Co4Ga3Ge (P4/mmm) was studied in ML-DFT-r2SCAN, where its Curie Weiss temperature equals 258 K.
Within ML-DFT-r2SCAN, CuFeSrO6 (P312, no. 149) is found to have a Curie Weiss temperature of -22 K.